{"formula": "NaBa2In2AsO4", "sg": "C2/m", "case": "carriers: holes", "xc": "ML-HSE06 with spin-orbit coupling where it matters, averaged at 300 K, over all directions", "average hole effective mass (HSE06) [m_0]": 0.59}
{"formula": "AgI(110) on V₃B₂(100)", "xc": "ML-r2SCAN+rVV10", "remark": "this method failed a lab check", "interfacial work of separation [J/m2]": 2.04}
{"formula": "Li₂AcRhH₈", "sg": "No. 164", "case": "vacancy-mediated Ac self-diffusion, ion charge: 2, path: the easiest", "xc": "ML-HSE06 on a learned potential's paths", "barrier height for migration [eV]": 2.04}
{"formula": "CaBr₂N₄", "sg": "No. 227", "xc": "ML-HSE", "predicted band gap Eg [eV]": 5.01}
{"formula": "SrLaAgSn", "sg": "No. 216", "xc": "ML-r²SCAN", "bulk modulus K [GPa]": 45.6}
{"formula": "TiN(001) on Y2Si2O7(111) (thortveitite structure)", "xc": "ML-r2SCAN+rVV10 with HSE06 band edges", "n-type Schottky barrier height [eV]": 1.56}
{"formula": "NiRu/a-HfSiO₄ stack", "xc": "ML-r²SCAN", "remark": "a learned potential made the glass; this method failed a lab check", "effective workfunction Φ_eff [eV]": 4.60}
{"formula": "amorphous sodium hafnium titanium oxide (Na₀.₅₆Hf₀.₃₇Ti₀.₀₇O₁.₁₆)", "xc": "ML-r2SCAN+rVV10", "remark": "a learned potential made the glass", "mass per unit volume [g cm⁻³]": 5.66}
{"formula": "SbBe12", "sg": "I4/mmm", "xc": "ML-r²SCAN", "E_f [eV per atom]": 0.19}
{"formula": "La3Nb3InBiO15", "sg": "Ibam", "xc": "ML-HSE06+D3", "predicted band gap Eg [eV]": 3.91}
{"formula": "YHfScS₅", "sg": "No. 62", "case": "for T = 300 K", "xc": "ML-r²SCAN", "lattice thermal conductivity κ_pure of isotopically pure material [W/(m·K)]": 2.53}
{"formula": "Sr₂Ca₃MnGaGe₅", "sg": "No. 129", "xc": "ML-r²SCAN", "bulk modulus K [GPa]": 48.4}
{"formula": "Tc₃Pt/a-Al₂O₃ stack, with 4.5 interfacial O atoms per nm²", "xc": "ML-r²SCAN", "remark": "a learned potential made the glass", "unrelaxed work of separation [J/m2]": 2.00}
{"formula": "Ba2Co7GaP3", "sg": "I-4m2", "case": "Ba migration by the vacancy mechanism, path: the easiest", "xc": "ML-r2SCAN on a learned potential's paths", "barrier height for migration [eV]": 0.75}
{"formula": "Re on ZnS(001)", "xc": "ML-r²SCAN", "γ_int [J/m2]": 1.74}
{"formula": "amorphous Zn-Bi-O (cation ratio Zn:Bi = 83:17)", "xc": "ML-r2SCAN with HSE06's shift", "remark": "a learned potential made the glass; this method failed a lab check", "predicted E_Tauc [eV]": 2.52}
{"formula": "amorphous N-B-Mo (27 at.% B and 14 at.% Mo, balance N)", "xc": "ML-r²SCAN", "remark": "a learned potential made the glass", "mass per unit volume [g cm⁻³]": 4.29}
{"formula": "amorphous Si₂C₃OH₄ (density 2.482 g/cm³)", "xc": "ML-r²SCAN", "remark": "a learned potential made the glass", "static k value": 6.44}
{"formula": "NaAl₃Ge", "sg": "No. 129", "case": "neutral vacancy on the Ge sublattice, Ge-rich limit", "xc": "ML-r²SCAN", "formation energy [eV]": 1.40}
{"formula": "ZrRu₂ on AlAs(110)", "xc": "ML-r2SCAN with HSE06 band edges", "remark": "this method failed a lab check", "n-type Schottky barrier height [eV]": 0.65}
{"formula": "Sr₂NI(10-14)/Y₂O₃(110)", "xc": "ML-r2SCAN+rVV10 with HSE06 band edges", "valence band discontinuity ΔEv (positive if higher in Sr₂NI) [eV]": 2.32}
{"formula": "CaTiO₃(010) on ZrGeTe₄(010)", "xc": "ML-r2SCAN+rVV10", "remark": "this method failed a lab check", "interfacial work of separation [J/m2]": 0.34}
{"formula": "amorphous (Al₀.₈₂Y₀.₁₈)₂O₃", "xc": "ML-r2SCAN with HSE06's shift", "remark": "a learned potential made the glass; this method failed a lab check", "predicted E_Tauc [eV]": 5.81}
{"formula": "LiCo₂GaF₈", "sg": "No. 12", "xc": "ML-r2SCAN+U", "E_f [eV per atom]": -2.66}